Learned estimates of DFT results for real and hypothetical materials

| compound | space group | theory | estimated minimum vertical gap between the valence and conduction bands [eV] |
|---|---|---|---|
| NaGaHfBr6 | P-31c, trigonal | ML-HSE06 hybrid DFT | 3.05 |